Estimates, from a fitted model

Each compound, then its ML-estimated C12 [gigapascals]
Cs2CuBrCl3 = 9.4
tetragonal MnH2 (P42/mnm) = 49.7
AgBr0.96Cl0.04 = 33.6
Ti3Te8 = 12.7
trigonal SrH2O2 (P-3m1) = 29.0
TbPC2S7 = 16.8
Al0.48Mg0.32Co6.32W0.88 = 159